Formula & Space group & Method & Integrated IR intensity (strongest peak) [km/mol] \\
\hline
BaAl4Te7 & Pmn21 & ML-r²SCAN & 587 \\
Cs2BeO4 & Pnma & ML-r²SCAN+U and HSE06 & 608 \\
rhombohedral cesium tantalum oxide Cs2Ta4O11 & R-3c, No. 167 & ML-r²SCAN & 5068 \\
monoclinic calcium nickel oxide Ca4NiO5 & C2/m, No. 12 & ML-r²SCAN+U and HSE06 & 1345 \\
orthorhombic ZrGeC2 & Pna2_1, No. 33 & ML-r²SCAN and HSE06 & 1457 \\
trigonal Ba3Nb2GeO9 & P-3m1, No. 164 & ML-r²SCAN+U and HSE06 & 6986 \\
Ba8PdSi2O14 & C2 & ML-r²SCAN & 1956 \\
CaCrP2O7 & P-1 & ML-r²SCAN+U and HSE06 & 1284 \\
mullite-type LaMn2O5 & - & ML-r²SCAN+U and HSE06 & 1651 \\
tetragonal VSiO(PO4)2 & P4/ncc, No. 130 & ML-r²SCAN+U and HSE06 & 3270 \\
orthorhombic SrLuSc3Cu10Se11S & P222, No. 16 & ML-r²SCAN & 687 \\
triclinic CaLa6TeIrO14 & P-1, No. 2 & ML-r²SCAN and HSE06 & 2244 \\
monoclinic ZnMnSi2O6 & P2_1/c, No. 14 & ML-r²SCAN+U and HSE06 & 1096 \\
orthorhombic magnesium zirconium oxide MgZrO4 & Imma, No. 74 & ML-r²SCAN+U and HSE06 & 1099 \\
trigonal manganese gallium aluminum fluoride MnGaAlF6 & P312, No. 149 & ML-r²SCAN+U and HSE06 & 977 \\
Rb3Mg3Ga3TeO11 & P213 & ML-r²SCAN & 2524 \\
orthorhombic gadolinium scandium oxide GdSc3O6 & Pmmn, No. 59 & ML-r²SCAN & 2019 \\
hexagonal Ba3Li(CN)3 & P6_3/m, No. 176 & ML-r²SCAN & 5367 \\
triclinic copper nickel bismuth oxide CuNiBiO4 & P-1, No. 2 & ML-r²SCAN+U and PBEsol+U & 627 \\
hexagonal In3WO6(BO3) & P6_3, No. 173 & ML-r²SCAN & 3280 \\
monoclinic CaMn(BS3)2 & P2, No. 3 & ML-r²SCAN+U and HSE06 & 1387 \\
orthorhombic Na3AsOS3 & Cmc2_1, No. 36 & ML-r²SCAN & 502 \\
trigonal Rb2Al2Sb2O7 & P-3m1, No. 164 & ML-r²SCAN & 3864 \\
orthorhombic magnesium gallium rhodium oxide MgGaRhO4 & Imma, No. 74 & ML-r²SCAN & 843 \\